Machine-learning estimates (not simulated directly)

| Compound | Method | Remark | Result |
|---|---|---|---|
| BaHf0.5Ti0.5O3/Ba0.5Sr0.5ZrO3 on LaInO3(001) | an ML model of a dielectric-dependent hybrid with spin–orbit coupling | this method failed a lab check | barrier height for electrons going from BaHf0.5Ti0.5O3 to Ba0.5Sr0.5ZrO3 1.01 eV |
| β-(Al0.25Ga0.75)2O3/β-(Al0.625In0.375)2O3 heterostructure, strained to β-Al0.75Ga1.25O3 (001) | an ML model of a dielectric-dependent hybrid with spin–orbit coupling | this method failed a lab check | barrier height for electrons going from β-Al0.5Ga1.5O3 to β-Al1.25In0.75O3 -0.06 eV |
| YGaO3/Na0.5Ag0.5SbO3 heterostructure, strained to PrScO3 (001) | an ML model of a dielectric-dependent hybrid with spin–orbit coupling | this method failed a lab check | barrier height for electrons going from YGaO3 to Na0.5Ag0.5SbO3 -3.26 eV |
| La0.5Bi0.5Sc0.25Lu0.75O3/La0.5Bi0.5InO3 heterostructure, strained to SrZr0.75Sn0.25O3 (001) | an ML model of a dielectric-dependent hybrid with spin–orbit coupling | this method failed a lab check | barrier height for electrons going from La0.5Bi0.5Sc0.25Lu0.75O3 to La0.5Bi0.5InO3 0.05 eV |
| β-AlGaO3/β-(Al0.75In0.25)2O3 heterostructure, strained to β-Ga2O3 (−201) | an ML model of a dielectric-dependent hybrid with spin–orbit coupling | this method failed a lab check | barrier height for electrons going from β-AlGaO3 to β-Al1.5In0.5O3 0.17 eV |
| PbTiO3/LaAl0.25In0.75O3 heterostructure, strained to KNbO3 (001) | an ML model of a dielectric-dependent hybrid with spin–orbit coupling | this method failed a lab check | barrier height for electrons going from PbTiO3 to LaAl0.25In0.75O3 2.10 eV |
| LaAl0.75Ga0.25O3/Ba0.5Ca0.5Hf0.25Sn0.75O3 heterostructure, strained to LaAl0.5Lu0.5O3 (001) | an ML model of a dielectric-dependent hybrid with spin–orbit coupling | this method failed a lab check | barrier height for electrons going from LaAl0.75Ga0.25O3 to Ba0.5Ca0.5Hf0.25Sn0.75O3 -1.01 eV |
| β-(In0.125Ga0.875)2O3/β-AlIn0.25Ga0.75O3 heterostructure, strained to β-In0.25Ga1.75O3 (001) | an ML model of a dielectric-dependent hybrid with spin–orbit coupling | this method failed a lab check | barrier height for electrons going from β-In0.25Ga1.75O3 to β-AlIn0.25Ga0.75O3 0.65 eV |
| β-AlIn0.5Ga0.5O3/β-Al0.5In0.25Ga1.25O3 heterostructure, strained to β-AlGaO3 (010) | an ML model of a dielectric-dependent hybrid with spin–orbit coupling | this method failed a lab check | barrier height for electrons going from β-AlIn0.5Ga0.5O3 to β-Al0.5In0.25Ga1.25O3 0.26 eV |
| KNb0.75Sb0.25O3/AgTaO3 on KNbO3(001) | an ML model of a dielectric-dependent hybrid with spin–orbit coupling | this method failed a lab check | barrier height for electrons going from KNb0.75Sb0.25O3 to AgTaO3 0.73 eV |
| BiAlO3/SrSnO3 heterostructure, strained to CaTiO3 (001) | an ML model of a dielectric-dependent hybrid with spin–orbit coupling | this method failed a lab check | barrier height for electrons going from BiAlO3 to SrSnO3 0.55 eV |
| Sr0.5Ca0.5HfO3/LaSc0.5In0.5O3 heterostructure, strained to KTaO3 (001) | an ML model of a dielectric-dependent hybrid with spin–orbit coupling | this method failed a lab check | barrier height for electrons going from Sr0.5Ca0.5HfO3 to LaSc0.5In0.5O3 0.59 eV |